{"compound": "Zn4Te3Se", "space_group": "P-43m, No. 215", "system": "Te vacancy (V_Te), defect formation energy minimized over growth conditions", "method": "ML-r²SCAN+rVV10 with HSE06 band edges", "remark": "further charges may be stable", "defect formation energy with E_F halfway between the VBM and CBM [eV]": 2.42}